Estimates for ideal, clean interfaces

Calculations on Ta3B2 (100) [P4/mbm] on SrH2 (011) [Pnma] with ML-r²SCAN+rVV10 (remark: this method failed a lab check: work of separation) yield a work of separation of 2.35 J/m².
Calculations on TmIn3 (111) [Pm-3m] on CdCl2 (0001) [R-3m] with ML-r²SCAN+rVV10 (remark: this method failed a lab check: work of separation) yield a work of separation of 0.42 J/m².
Calculations on Fm-3m MgO(100) on I-42d AgAlTe2(110) with ML-r²SCAN+rVV10 yield a work of separation of 0.35 J/m².
With ML-r²SCAN+rVV10, we obtain for Mo2N (100) [I4_1/amd] on Fe2B (101) [I4/mcm] a work of separation of 3.77 J/m².
Calculations on CoGe2 (110) [Cmce] on Y3Ge4 (001) [Cmcm] with ML-r²SCAN+rVV10 yield a work of separation of 2.44 J/m².
With ML-r²SCAN+rVV10, we obtain for Bi2Ru2O7 (100) [Fd-3m] on Y2Ti2O7 (100) [Fd-3m] (remark: this method failed a lab check: work of separation) a work of separation of 1.52 J/m².
Calculations on Hf2Ge (211) [I4/mcm] on Si3N4 (10-10) [P6_3/m] with ML-r²SCAN+rVV10 (remark: this method failed a lab check: work of separation) yield a work of separation of 2.83 J/m².
With ML-r²SCAN+rVV10, we obtain for Ta (111) [Im-3m] on WSi2 (110) [I4/mmm] a work of separation of 4.9 J/m².
With ML-r²SCAN+rVV10, we obtain for a Ba (110)/MoSi2 (110) (molybdenum disilicide type) stack (remark: this method has passed no lab check, and failed one on pairs that react) a work of separation of 1.85 J/m².
Calculations on Sc5Ge3 (0001) [P6_3/mcm] on SrF2 (111) [Fm-3m] with ML-r²SCAN+rVV10 (remark: this method failed a lab check: work of separation) yield a work of separation of 0.83 J/m².
Calculations on a Cu (001)/Pt-terminated PtCoO2 (0001) (delafossite type) stack with ML-r²SCAN+rVV10 (remark: this method has passed no lab check, and failed one on pairs that react) yield a work of separation of 5.06 J/m².
Calculations on Nb5Te4 (110) [I4/m] on PdTe (0001) [P6_3/mmc] with ML-r²SCAN+rVV10 yield a work of separation of 1.16 J/m².
Calculations on CaZrO3 (100) [Pnma] on LaScO3 (001) [Pnma] with ML-r²SCAN+rVV10 yield a work of separation of 2.88 J/m².
With ML-r²SCAN+rVV10, we obtain for CaBr2 (010) [Pnnm] on BaHI (001) [P4/nmm] a work of separation of 0.16 J/m².
With ML-r²SCAN+rVV10, we obtain for Cu3Sn (001) [Pmmn] on CuAu3 (100) [Pm-3m] a work of separation of 2.55 J/m².
Calculations on Cu (110) [Fm-3m] on NbAu2 (10-10) [P6/mmm] with ML-r²SCAN+rVV10 yield a work of separation of 3.81 J/m².